These calculated values have been blurred a little, so none is exact

formula, symmetry, system, functional, remark, result
baddeleyite-type HfO2, -, (Ba_Hf + Al_Hf) complex, approximate HSE06, the host may rearrange around Al_Hf–Ba_Hf(0); the host may rearrange around Al_Hf–Ba_Hf(-1), transition level ε(−/0) measured from the VBM 0.87 eV
θ-Al2O3, C2/m, "migration of the gallium interstitial, +3 charge state", approximate HSE06, -, ΔE_m ([0 1 0] direction) 1.15 eV